# Learned estimates of DFT results for known or invented materials

When Mn1 S4 Zr1 (P2/m, monoclinic) is calculated with ML-r2SCAN+rVV10 shifted to the HSE06 gap, the efficiency of an ideal solar cell 0.5 μm thick by direct absorption is 19.6 %.